Formula  Symmetry  Theory  CBM effective mass [m_0]
C10H10CdF4N2  C2/c  ML-r²SCAN+rVV10  4.9